None of the values below was calculated or measured; each is a machine-learned estimate of what the named method would yield. Some random noise has been added.

With the ML-estimated HSE functional, the pair binding energy for neutral pair from neutral constituents (energy released on pairing) for a Ta$_{i}$-Na$_{Si}$ pair in zinc blende Si$_{0.5}$Ge$_{0.5}$ (an ordered alloy) works out to about 2.54 eV.
For reference, the ML-estimated HSE interstitial-to-cluster binding energy for the defect in diamond cubic Si (Fd-3m, #227) made by adding an extra Hf atom between lattice sites to the BeV complex (remark: all defects neutral) is 4.0 eV.
[ML-estimated HSE] The binding energy (positive if they attract) (between neutral defects) for the Pt(Si)–Cu(i) complex in zinc-blende GeSi (F-43m, cubic, ordered alloy structure) is about 1.7 eV.
Within ML-estimated HSE, the binding energy (positive if they attract) (between neutral defects) for an In substitutional adjacent to a Ru substitutional in Si comes to 0.0 eV.
ML-estimated HSE trap binding energy (last interstitial only, all species neutral, positive if trapped) for F at an interstitial site bound to a cluster of three Te substituted next to a vacancy in diamond-cubic Ge (Fd-3m): 1.7 eV.
[ML-estimated HSE] The sequential binding energy (energy with which the preformed neutral cluster holds one further neutral interstitial) for α-germanium containing a single W interstitial attached to a vacant site bordered by four In in substitutional positions is 1.57 eV.
The ML-estimated HSE overall binding energy for the S2BeV complex in diamond cubic Si (remark: all defects neutral) is 7.1 eV.
For diamond cubic Si (Fd-3m) containing the Zn_i defect attached to the Be2V complex (remark: all defects neutral), the binding energy of the added interstitial expected from ML-estimated HSE is about 3.63 eV.
Turning to a complex of interstitial W and substitutional W in Si-I, the ML-estimated HSE E_bind (energy released on pairing) for neutral pair from neutral constituents amounts to 2.4 eV.
The ML-estimated HSE data give the binding energy (positive if they attract) (between neutral defects) for C on Ge's site next to Se on Ge's site in zinc-blende SiGe (F-43m, an ordered alloy) as about 0.3 eV.
[ML-estimated HSE] The total binding energy (neutral cluster relative to all its separate neutral parts, positive if bound) for the vacancy-dopant cluster PSnV in diamond-cubic Ge (Fd-3m) is 2.1 eV.
The ML-estimated HSE result for the E_bind for neutral defects (positive = bound) of a S substitutional on Si next to Na in an interstitial position in zinc-blende GeSi (F4̄3m, ordered alloy phase) is 1.1 eV.
